Machine-learning estimates, not calculations

{"formula": "cubic GeTe(110) on top of orthorhombic Sc2S3(001)", "xc": "ML-r2SCAN+rVV10", "work of separation [J/m²]": 0.45}
{"formula": "C2/m Ni3Sn4(100) on P4/nmm LaOCl(001)", "xc": "ML-r2SCAN+rVV10", "remark": "this method failed a lab check: work of separation", "work of separation [J/m²]": 0.79}
{"formula": "cubic ScSb(100) on top of hexagonal Zr(10-11)", "xc": "ML-r2SCAN+rVV10", "work of separation [J/m²]": 2.52}
{"formula": "Fd-3m SrPd2(111) on Pm-3m TiIr3(111)", "xc": "ML-r2SCAN+rVV10", "work of separation [J/m²]": 3.02}